- a-HfS<sub>1.71</sub>N<sub>0.19</sub>/Ga<sub>2</sub>AsP interface: ML-r2SCAN with hybrid band edges (remark: a learned potential made the glass; this method failed a lab check) conduction-band offset ΔE<sub>c</sub> (barrier for electrons) 0.8 eV
- a-Mg<sub>0.9</sub>Lu<sub>0.1</sub>O<sub>1.05</sub>/Si<sub>3</sub>Ge interface: ML-r2SCAN with hybrid band edges (remark: a learned potential made the glass; this method failed a lab check) conduction-band offset ΔE<sub>c</sub> (barrier for electrons) 1.7 eV
- a-Zr<sub>0.6</sub>Al<sub>0.4</sub>O<sub>1.1</sub>N<sub>0.47</sub>/4H-SiC interface: ML-r2SCAN with hybrid band edges (remark: a learned potential made the glass; this method failed a lab check) conduction-band offset ΔE<sub>c</sub> (barrier for electrons) 0.0 eV
- a-Y<sub>0.7</sub>Ti<sub>0.3</sub>O<sub>1.65</sub>/GaN interface: ML-r2SCAN with hybrid band edges (remark: a learned potential made the glass; this method failed a lab check) conduction-band offset ΔE<sub>c</sub> (barrier for electrons) 1.3 eV
- a-Ti<sub>0.9</sub>Y<sub>0.1</sub>O<sub>1.95</sub>/GaN interface: ML-r2SCAN with hybrid band edges (remark: a learned potential made the glass; this method failed a lab check) conduction-band offset ΔE<sub>c</sub> (barrier for electrons) 0.7 eV
- a-Ba<sub>0.8</sub>Zr<sub>0.2</sub>O<sub>1.2</sub>/InP interface: ML-r2SCAN with hybrid band edges (remark: a learned potential made the glass; this method failed a lab check) conduction-band offset ΔE<sub>c</sub> (barrier for electrons) 1.9 eV
- a-Ba<sub>0.6</sub>Dy<sub>0.4</sub>O<sub>0.87</sub>N<sub>0.22</sub>/Ge interface: ML-r2SCAN with hybrid band edges (remark: a learned potential made the glass; this method failed a lab check; 4f levels left out) conduction-band offset ΔE<sub>c</sub> (barrier for electrons) 1.3 eV
- a-Ta<sub>0.6</sub>Tm<sub>0.4</sub>O<sub>2.1</sub>/GaN interface: ML-r2SCAN with hybrid band edges (remark: a learned potential made the glass; this method failed a lab check; 4f levels left out) conduction-band offset ΔE<sub>c</sub> (barrier for electrons) 1.6 eV
- amorphous Mg0.7Y0.3O1.15 on AlGaAs2: ML-r2SCAN with hybrid band edges (remark: a learned potential made the glass; this method failed a lab check) conduction-band offset ΔE<sub>c</sub> (barrier for electrons) 1.0 eV
- amorphous Nb0.9Ge0.1O2.1N0.23 on InAs: ML-r2SCAN with hybrid band edges (remark: a learned potential made the glass; this method failed a lab check) conduction-band offset ΔE<sub>c</sub> (barrier for electrons) 1.9 eV
- a-N<sub>0.9</sub>Zn<sub>0.1</sub>O<sub>1.45</sub>/1L-MoTe<sub>2</sub> interface: ML-r2SCAN with hybrid band edges (remark: a learned potential made the glass; this method failed a lab check) conduction-band offset ΔE<sub>c</sub> (barrier for electrons) 1.1 eV
- a-La<sub>0.8</sub>Zr<sub>0.2</sub>Se<sub>1.16</sub>N<sub>0.29</sub>/4H-SiC interface: ML-r2SCAN with hybrid band edges (remark: a learned potential made the glass; this method failed a lab check) conduction-band offset ΔE<sub>c</sub> (barrier for electrons) 0.0 eV
- a-Mg<sub>0.5</sub>Nb<sub>0.5</sub>O<sub>0.7</sub>N<sub>0.7</sub>/4H-SiC interface: ML-r2SCAN with hybrid band edges (remark: a learned potential made the glass; this method failed a lab check) conduction-band offset ΔE<sub>c</sub> (barrier for electrons) -0.8 eV
- a-Ti<sub>2</sub>Y<sub>2</sub>O<sub>7</sub>/GaN interface: ML-r2SCAN with hybrid band edges (remark: a learned potential made the glass; this method failed a lab check) conduction-band offset ΔE<sub>c</sub> (barrier for electrons) 1.1 eV
- amorphous La0.6Zr0.4O1.46P0.16 on 4H-SiC: ML-r2SCAN with hybrid band edges (remark: a learned potential made the glass; this method failed a lab check) conduction-band offset ΔE<sub>c</sub> (barrier for electrons) 0.4 eV
- amorphous SiZrO4 on Si: ML-r2SCAN with hybrid band edges (remark: a learned potential made the glass; this method failed a lab check) conduction-band offset ΔE<sub>c</sub> (barrier for electrons) 1.8 eV